Values estimated by a neural network for possibly hypothetical materials (not simulated directly)

According to ML-r2SCAN+rVV10, Fm-3m Ag(110) on P42/mnm MgF2(110) (remark: this method failed a lab check) has a work of separation per unit area of 0.48 J m-2.
At the ML-r2SCAN+rVV10 level, lanthanum monoselenide (100) deposited on Te3SeO8(001) (remark: this method failed a lab check) shows a work of separation per unit area of 1.56 J m-2.
According to ML-r2SCAN+rVV10, Nb3B4(001) deposited on cubic zinc sulfide (110), coincidence cell 2 (remark: this method failed a lab check) has a work of separation per unit area of 2.32 J m-2.
At the ML-r2SCAN+rVV10 level, CdZnTe2(100) [zincblende (110)] deposited on yttrium scandate (001) (remark: this method failed a lab check) shows a work of separation per unit area of 0.81 J m-2.
According to ML-r2SCAN+rVV10, nickel diantimonide (110) deposited on copper selenophosphate (010) (remark: this method failed a lab check) has a work of separation per unit area of 0.72 J m-2.
At the ML-r2SCAN+rVV10 level, P6/mmm NbB2(10-11) on R-3m AgScO2(0001) (remark: this method failed a lab check) shows a work of separation per unit area of 1.68 J m-2.
According to ML-r2SCAN+rVV10, Ibam Ba2ZnAs2(010) on Fm-3m Au(100) (remark: this method failed a lab check) has a work of separation per unit area of 1.39 J m-2.
According to ML-r2SCAN+rVV10, iridium trifluoride (10-14) deposited on ScNiSb(110), coincidence cell 2 (remark: this method failed a lab check) has a work of separation per unit area of 3.32 J m-2.